Compound  Space group  Functional  Result
KTlGeTe5  I4/mcm  ML-r2SCAN and HSE06  electronic permittivity 12
NaBaSnFCl4  Cm  ML-r²SCAN  electronic permittivity by r2SCAN 3.2
La2CrSbO6  C2/m  ML-r2SCAN+U and HSE06  electronic permittivity 5.0
PuVPtBrO5  P-1  ML-HSE06  electronic permittivity 5.9
Cs2Sc2Sb2O7  Cmce  ML-r2SCAN and HSE06  electronic permittivity 3.2
C15H14N4O  P21  ML-HSE06  electronic permittivity 2.9
cesium indium hafnium sulfide (CsInHfS4)  Imma  ML-r²SCAN  electronic permittivity 5.5
lanthanum scandium nitride (La5ScN6)  C2/m  ML-HSE06  electronic permittivity 9
P2Te2O9  Cc  ML-r²SCAN  electronic permittivity by r2SCAN 3.7
barium potassium oxide (BaK2O2)  I41/amd  ML-r²SCAN  electronic permittivity 3.2
Mg2Ti3CuNi4O13  R3  ML-r2SCAN+U and HSE06  electronic permittivity 4.6
Li3Zr4Pt4Al3Sn  R3m  ML-HSE06, on the structure from r2SCAN+rVV10  electronic permittivity in HSE06 16